Zn3TeO2 [#2] was studied in ML-r2SCAN+rVV10, where its average speed of sound equals 2.3 km/s.

Within ML-DFT (r2SCAN), Y2AlGe4Ir2Ru [#187] is found to have an average speed of sound of 2.5 km/s.

Within ML-DFT (r2SCAN), MgTa4C4 [#87] is found to have an average speed of sound of 3.9 km/s.

Y3MoO6 [#148] was studied in ML-r2SCAN+U, where its average speed of sound equals 3.7 km/s.